Surrogate-model predictions for real and hypothetical materials (not calculations)

Task: estimate the ML-r2SCAN+U result for K2ZnCrF6 (Fm-3m).
Answer: ferromagnetic stabilization energy relative to the lowest competing magnetic order 4 meV per magnetic atom

Q: What does ML-r2SCAN give for Au4PtCu (P6_222)?
A: The single-crystal elastic constant C13 is 145 GPa.